None of the values below was calculated or measured; each is a machine-learned estimate of what the named method would yield. Some random noise has been added.

Estimated r2SCAN meta-GGA film-substrate work of separation (including relaxation, with the impurity remaining on the surface where it is more stable) for the Sn(100)/YF$_3$(001) junction incorporating 6.9e14 atoms/cm² of nitrogen (remark: not checked against measurements): about 0.0 J m-2.
For the relaxed separation work for the Ce(111)/C54-type TiSi$_2$(111) interface after the addition of zirconium at an areal density of 11.9 nm^-2 (remark: this method has passed no lab check, and failed one on pairs that react), the estimated r2SCAN+rVV10 value is 2.49 J m-2.
Entry for Sb on Ge's site next to interstitial Hf in diamond-cubic Ge (Fd-3m): estimated HSE06 hybrid DFT binding energy (neutral pair from neutral constituents, positive = bound) = about 0.7 eV.
In estimated HSE06 hybrid DFT, the complex binding energy for neutral defects (energy cost of separating the pair) associated with Mn on Si's site next to interstitial H in zinc-blende SiGe (F-43m, an ordered alloy) is 2.19 eV.
Evaluating the binding energy (positive if they attract) (between neutral defects) for N on O's site next to interstitial N in rutile SnO2 (P42/mnm) with estimated HSE06 hybrid DFT gives 3.0 eV.
For the Zr_i defect at the plane of contact between Nb$_4$N$_5$ and Si(001) (remark: an idealized interface), the segregation energy (final minus initial energy as the dopant leaves the semiconductor interior for the best interface site) at the estimated r2SCAN meta-GGA level of theory is -3.0 eV.
Result for the sodium-lithium pair (Na(Ge)–Li(i)) in zinc-blende SiGe (ordered alloy structure), estimated HSE06 hybrid DFT level, pairing energy (energy released on pairing) for neutral defects: 1.6 eV.
For an interface between PtSn and Si(111) containing aluminum occupying one Si site (remark: an idealized interface), we find the estimated r2SCAN meta-GGA segregation energy (negative when the best interface site is more stable than a site inside the semiconductor) to be -1.7 eV.
Within estimated r2SCAN+rVV10, the work of separation for an overlayer of Bi(0001) on B-ended HfB$_2$(0001) with a sheet density of 7.2e14 oxygen atoms per cm² at the buried interface (remark: this method has passed no lab check, and failed one on pairs that react) comes to about 1.0 J m-2.
We report the estimated r2SCAN meta-GGA segregation energy (energy change on moving the dopant from inside the semiconductor to its most stable interface site) for an interstitial tungsten atom at the interface of Si(110) with an overlayer of Sc$_3$In (remark: an idealized interface) as about -1.93 eV.
The short answer is that the estimated HSE06 hybrid DFT association energy for neutral defects (positive means attraction) for Ag on Si's site next to Nb on Ge's site in zinc-blende SiGe (F-43m, an ordered alloy) is about 1.6 eV.
The binding energy (neutral defects, energy released on pairing) obtained with estimated HSE06 hybrid DFT for the C_In–W_i pair in CuAu-I ordered In0.5Ga0.5As (ordered alloy) is 3.56 eV.
The estimated HSE06 hybrid DFT result for the binding energy (positive if they attract) (between neutral defects) of the Cr_i-Mo_B associate in cubic boron arsenide is 2.4 eV.
Next is aluminum at a site normally held by Si at the interface between CoSi$_2$ and SiGe(001) (remark: an idealized interface), where estimated r2SCAN meta-GGA puts the bulk-to-interface segregation energy at -1.1 eV.
The estimated r2SCAN meta-GGA data give the segregation energy (negative when the best interface site is more stable than a site inside the semiconductor) for a single carbon interstitial sitting between the Hf film and the Si(110) surface (remark: an idealized interface) as -3.62 eV.
The estimated HSE06 hybrid DFT value of the binding energy (positive if they attract) (between neutral defects) for a missing carbon atom paired with sodium in an interstitial position in 4H-silicon carbide is 2.9 eV.
Estimated relaxed interfacial work of separation for the Au(001)-on-VC(001) interface carrying 7.4 atoms/nm² of chlorine (remark: not checked against measurements) (estimated r2SCAN meta-GGA): 0.3 J m-2.
